ordered CdTe0.2Se0.8 in R3m was studied in ML-r2SCAN+rVV10, where its gravimetric heat capacity at constant volume (298 K) equals 0.239 kJ/(kg K). gadolinium platinum oxide (Gd2PtO5) in C2/c was studied in ML-r2SCAN and HSE06, where its reflectance in the transparent region below the gap equals 0.139. Cu2MgGeSe4 in Pmn2_1 was studied in ML-DFT-r2SCAN, where its Debye temperature (ΘD) equals 264 K. LuCrCu3Te4 in P-3m1 was studied in ML-DFT-r2SCAN, where its saturation magnetisation μ_0M_s equals 0.169 T. intermetallic Ti6Mn4Al12Ag in I4mm was studied in ML-DFT-r2SCAN, where its ε2 at 1.25 eV excluding the intraband (Drude) term equals 33.1. intermetallic Er2Ni2In in Immm was studied in ML-DFT-r2SCAN, where its mass density equals 9.9 g/cm^3. Within ML-DFT-r2SCAN, Y3Zr2CuAg2Rh8 in P-4m2 is found to have a L* (CIELAB colour) of 76.4. ordered Sn0.4Si0.6 in P6_3/mmc was studied in ML-DFT-r2SCAN, where its absorption cross section per particle volume (C_abs/V) for a small sphere immersed in water, 700 to 1350 nm equals 3.22 μm²/μm³. Ba2Ni2Sn2Ge in C2/m was studied in ML-DFT-r2SCAN, where its 12 component of the elastic stiffness tensor in Voigt notation equals 27 GPa. radium lanthanum niobium oxide (Ra2LaNbO6) in Fm-3m was studied in ML-DFT-r2SCAN, where its estimated bandgap volume deformation potential αV equals -2.44 eV. Within ML-r2SCAN+U+rVV10, LiMgBO3 (lithium magnesium borate) in P-6 is found to have an estimated min. direct gap of 5.43 eV. Within ML-DFT-r2SCAN, intermetallic Ba3Al8 in Immm is found to have a maximum ρλ over the transport axes of 90 ×10⁻¹⁶ Ω m². Ca2CoRuO6 in P-1 was studied in ML-r2SCAN+U, where its estimated min. direct gap equals 0.95 eV. Within ML-DFT-HSE06, lithium europium bromide (LiEuBr3) in Cmcm is found to have an estimated min. direct gap of 3.35 eV. Within ML-DFT-r2SCAN, ZnP8N14 in Cmcm is found to have a ΔE(VB1–VB2) of 0.007 eV. Li5VS4F2 in Amm2 was studied in ML-DFT-r2SCAN, where its ε_ionic equals 5.2. Within ML-r2SCAN+rVV10 with HSE06 band edges, Ga on In's site in BiIn2GaS6 in P21/m (in the growth that favours it most) (remark: further charges may be stable) is found to have a formation energy (charge +1, Fermi level at VBM) of 0.29 eV. lutetium niobium oxide (LuNb7O19) in P-6c2 was studied in ML-DFT-r2SCAN, where its largest longitudinal component of the piezoelectric stress tensor in any direction equals 0.37 C m⁻². Within ML-r2SCAN+rVV10, BaGdAgSeO2 in Cmcm is found to have an electron effective mass along c of 0.54 m_e. Within ML-r2SCAN+rVV10, intermetallic GdTcZn2 in Pnma is found to have a maximum local moment m_max of 7.2 μ_B. Within ML-DFT-r2SCAN, CaSiB6 in Cmce is found to have an effective mass of the electron polaron of 0.47 m_e. Within ML-DFT-r2SCAN, Tm2Ni3B6 in Cmmm is found to have an absorption cross section per particle volume (C_abs/V) for a small sphere immersed in water, 700 to 1350 nm of 4.71 μm²/μm³. Within ML-r2SCAN+rVV10, Tl2AcAsS4 in P2/m is found to have an energy separation to the next conduction band of 0.99 eV. barium silver yttrium telluride (BaAgYTe3) in P2_1/m was studied in ML-r2SCAN+rVV10 shifted to the HSE06 gap, where its long-wavelength birefringence equals 0.083.